Compound; Symmetry; Case; Theory; Remark; Result
H solute in Ta at 900 K; -; -; ML-r2SCAN; -; GB segregation free energy -0.58 eV
Al16GeTe40Pb3; Immm; -; ML-PBEsol; -; shear modulus μ 12.0 GPa
AgSb0.5Nb0.5O3/lead titanate grown on SrHf0.25Ti0.75O3(001); -; -; an ML model of a dielectric-dependent hybrid with spin–orbit coupling; this method failed a lab check; CBO (PbTiO3 relative to AgNb0.5Sb0.5O3) -0.15 eV
TaLa2YBa4O12; R3; -; ML-r2SCAN; -; ΔHf -3.21 eV atom⁻¹
Bi solute in Cu at 850 K; -; -; ML-r2SCAN; -; GB segregation free energy -1.01 eV
rhodium(001) deposited on lanthanum oxide (0001); -; -; ML-r²SCAN+rVV10; this method failed a lab check; ideal work of separation (W_sep) 1.58 J m-2
amorphous Be0.8Sn0.2O1.2 on InGaAs2; -; -; ML-r²SCAN with hybrid band edges; "a learned potential made the glass; this method failed a lab check"; conduction band offset (barrier for electrons) 1.85 eV
amorphous Sc0.7N0.3O1.5 on Si; -; -; ML-r²SCAN with hybrid band edges; "a learned potential made the glass; this method failed a lab check"; conduction band offset (barrier for electrons) 1.06 eV
a-Ge0.35Ta0.29Mg0.23Y0.13O1.85; -; -; ML-HSE06; a learned potential made the glass; estimated band gap Eg including band-tail states 4.93 eV
MgS0.4375Se0.5625/MgS0.5Se0.375Te0.125 on InP(110); -; -; ML-HSE06 with spin–orbit coupling; this method failed a lab check; CBO (MgS0.5Se0.375Te0.125 relative to MgS0.4375Se0.5625) 0.03 eV
BaPbF6; R-3; O on F's site; ML-HSE06; further charges may be stable; (+/0) defect level above the top of the valence band 2.29 eV
SrMgF4; Cmcm; (151) surface, from the bulk band edges; ML-r2SCAN; -; valence band maximum below the vacuum level 8.51 eV
GaSb0.75As0.25/Ga0.625In0.375As grown on InP(001); -; -; ML-HSE06 with spin–orbit coupling; this method failed a lab check; CBO (In0.375Ga0.625As relative to GaAs0.25Sb0.75) -0.61 eV
zirconium nitride chloride monolayer supported on lead(111); -; -; ML-r²SCAN+rVV10; -; work per unit area to rigidly separate the interface 0.33 J m-2
VSrO3F; P-62m; -; ML-r2SCAN; -; hole mass 3.7 mₑ
zinc-blende SnSi; -; H_i defect, Δμ at the growth limit of lowest defect ΔHf; ML-r²SCAN with HSE06 band edges; further charges may be stable; formation energy with the Fermi level at midgap 1.85 eV
MoSi2N4 monolayer supported on lead(111); -; -; ML-r²SCAN+rVV10 with HSE06 band edges; this method failed a lab check; n-SBH 0.11 eV
ZnPtPdHf; I-4m2; -; ML-r2SCAN; -; estimated VBM–CBM gap 0.00 eV
MoNaO3; P21/c; (001) facet, from the bulk band edges; ML-r²SCAN+U; -; valence band maximum below the vacuum level 4.89 eV
Os2Ti2Sr3BaO12; P4/mmm; (113) facet; ML-r2SCAN; -; γ_surf 1.43 J m-2
Ba3SrO4; Cmmm; Cl on O's site; ML-HSE06; further charges may be stable; (+/0) defect level above the top of the valence band 3.41 eV
UTe2I2; P-3m1; -; ML-r²SCAN+rVV10; -; hole mass 4.3 mₑ
CuAu on amorphous Al2O3; -; -; ML-r2SCAN; "a learned potential made the glass; this method failed a lab check"; Φm,eff 4.61 eV
VFrO3; Pmmn; -; ML-r²SCAN+rVV10; -; bulk modulus B0 35.6 GPa
Bi3Sc4Sb; P2/c; (111) facet; ML-r2SCAN; -; E_ads(F) from r2SCAN -1.68 eV
Ac2P3N7; C2/c; (100) facet; ML-r2SCAN; -; γ_surf 1.18 J m-2
PdLa4LiO8; Cmmm; -; ML-r2SCAN; -; optical dielectric constant 5.39
LiMg4CoF12; P21212; -; ML-r2SCAN; -; estimated VBM–CBM gap 1.46 eV
Mg4Al4VPO15; Pnma; -; ML-r2SCAN; -; estimated VBM–CBM gap 3.35 eV
bismuth telluride; Pnma; (201) facet; ML-r²SCAN+rVV10; -; valence band maximum below the vacuum level 5.15 eV
germanium monosulfide monolayer supported on gallium(010); -; -; ML-r²SCAN+rVV10; -; work per unit area to rigidly separate the interface 1.12 J m-2
Ca2Al7GaPb2O16; Cmcm; at 300 K; ML-r2SCAN; -; κL (isotopically pure) 2.31 W/m·K